ML-r²SCAN with HSE06's shift gives amorphous Zr66Bi34 oxide (remark: a learned potential made the glass; this method failed a lab check) a predicted Tauc gap of 3.84 eV.
ML-r²SCAN+rVV10 gives Ge and Ra on each other's sites in RaGe7P12 in R-3 (charge: 0) an energy to exchange two nearby atoms of 3.67 eV.
ML-HSE gives Y8O8Te3Se in P4/mmm an electronic permittivity of 5.79.
ML-DD-r²SCANH with spin-orbit coupling gives orthorhombic cadmium zinc telluride Cd₂ZnTe₃ in Imm2, orthorhombic a predicted band gap of 1.74 eV.
ML-r²SCAN+rVV10 predicts that YAlO₃(001) with a Ta(110) overlayer (remark: this method failed a lab check) has a work of separation of 2.19 J/m².
ML-r²SCAN predicts that the interface between CaAu₅ and ZnO(101̄0) has an interface energy of -0.47 J/m².
ML-r²SCAN predicts that a tetragonal Mg₃Co₃CuRe₂Ir₅(112) slab in I4/mmm, tetragonal has a surface energy of 2.20 J/m2.
ML-r²SCAN+rVV10 with HSE06 band edges predicts that Ibam Ba2ZnBi2(011) on I-42d CuGaS2(110) has a valence offset (film less substrate) of 1.38 eV.